Estimates, from a fitted model

# ML-estimated bulk modulus B [GPa]; ML-estimated volume per atom [Å³ per atom]; ML-estimated formation enthalpy [eV per atom]; ML-estimated thermal conductivity k [W/(m K)]; ML-estimated Debye temperature [K]
Bi2Gd3Cl3O6 is 78 17.17 -2.69 1.47 270
Sr0.28Fe0.72O is 110 12.70 -1.92 3.52 420
NiIn2 is 90 18.86 -0.20 101 270
Br3B5O9 is 22 14.42 -1.76 5.5 300
Bi7LaO12 is 70 16.43 -1.56 0.99 250
TaTiCCu [P63/mmc] is 190 12.93 -0.54 22.3 390
Pb0.9Hg0.1Te is 41 33.0 -0.34 1.13 160
HfNa4O4 is 62 14.61 -2.44 2.77 400
Co4InCaLiO9 is 160 10.12 -1.77 3.85 480
V6In2Se6 [P63/m] is 56 19.52 -0.73 1.83 240
Zn0.78Co0.22O is 140 11.77 -1.69 10.1 420
Ni0.43Sb0.57O2 is 200 10.79 -1.51 19.4 550
Ge0.3Eu0.7Se is 45 27.8 -1.71 1.25 220
Ga2HfBaO6 is 120 13.56 -2.94 2.80 420
Ni2Mo3C0.3N0.7 is 340 12.10 -0.20 11.5 520
Co4GaO8 is 190 9.72 -1.41 6.7 520
Ce2V2NiO9 is 110 13.23 -2.92 2.07 410
Ca3Lu2Cl2O5 is 80 16.26 -3.44 3.35 360
Cl9K3Sb2 is 15 30.7 -1.52 0.56 180
Cs2SeBr6 [Fm-3m] is 14 34.1 -1.08 0.500 120
Sr0.95Cd0.05PbO3 [C2/m] is 120 14.56 -1.95 1.73 340
V8O is 190 12.90 -0.47 16.8 420
AlRbBr4 is 10 36.1 -1.69 0.495 120
PbCdBr6 is 18 31.7 -0.83 0.459 130